Surrogate-model predictions

Task: estimate the ML-HSE06 result for a complex of substitutional Be on the Al site and Mg occupying one Al site at nearest-neighbour separation in alpha-Al2O3 (R-3c).
Answer: complex binding energy with E_F at mid-gap -0.45 eV

Q: What does estimated HSE06 give for the Br_As-Ca_Ga complex in zinc-blende GaAs?
A: The neutral binding energy is 1.85 eV.